Surrogate-model predictions

tetragonal SrTiO3 (space group I4/mcm, #140), defect pair of Ti-site Fe and vanadium at an interstitial site; ML-estimated HSE06 hybrid DFT; binding energy of the complex (neutral pair from neutral constituents, isolated defects minus complex) 2.56 eV
wurtzite GaN (space group P63mc), nearest-neighbour configuration of an interstitial Ga atom and substitutional W on the Ga site; ML-estimated HSE06; binding energy of the pair in charge state +2 1 eV
4H-SiC (space group P63mc), F_C-O_C pair; ML-estimated HSE06; binding energy (positive if they attract) (Fermi level at the valence band's top) -1.98 eV
baddeleyite-type HfO2, Ca on Hf's site next to Ca on Hf's site; ML-estimated HSE06; energy released by the reaction Ca_Hf(0) + Ca_Hf(0) + h⁺ → Ca_Hf–Ca_Hf(+1) 0.81 eV
β-Ga2O3 (space group C2/m), one Zr atom in place of a host Ga atom immediately neighbouring an extra Cl atom between lattice sites; ML-estimated HSE06; binding energy for Zr_Ga(+1) + Cl_i(-1) → Zr_Ga–Cl_i(0) 0.98 eV
cubic CdTe, Ga_Cd-Ge_Cd complex; ML-HSE06 (remark: shallow levels aren't counted); E_C − ε(+3/+1) 0.93 eV
zinc-blende GaAs (space group F-43m), Sb on the Ga site next to a Mn_i interstitial; estimated HSE06 (remark: shallow levels aren't counted); E(+2/+1) − E_VBM 1.06 eV
quartz (SiO2) (space group P3221), complex of P substituting for O and an O_i interstitial; ML-estimated HSE06; binding energy (positive if they attract) (P_O(+2) + O_i(+1) → P_O–O_i(+3)) 5.05 eV